# Properties predicted by machine learning for real and hypothetical materials

Ca3Ni2PtIn3 (#2)
functional: ML-r2SCAN
ΔHf: -0.52 eV per atom

Bi (0001) coating on fluorite-type CdF2 (111)
functional: ML-r²SCAN+rVV10
remark: this method failed a lab check
W_sep: 0.38 J/m2

Lu3ScCl4O4 (Pmmn), at 300 K
functional: ML-r²SCAN+U+rVV10
lattice thermal conductivity κl in the absence of isotopic disorder: 4.6 W/mK

Y2Ru5InSi2 (#127)
functional: ML-r2SCAN
ωp: 3.04 eV